Task: estimate the ML-r²SCAN+rVV10 with HSE06 band edges result for monolayer WS2 on Os(10-10) (remark: this method failed a lab check).
Answer: n-type Schottky barrier 0.9 eV